Estimated by a model fitted to DFT

[ML-predicted HSE06] monoclinic HfO2, complex of an O-site vacancy and interstitial Li (remark: shallow levels aren't counted): charge-state transition level (-/0) under the CBM = 0.53 eV